Machine-learning estimates, not calculations

[ML-HSE] monoclinic hafnium(IV) oxide, Nb atom occupying a Hf lattice site paired with Ni in an interstitial position: complex binding energy (Nb(Hf)⁻ + Ni(i)²⁻ → (Nb(Hf)–Ni(i))³⁻, positive means attraction) = 0.21 eV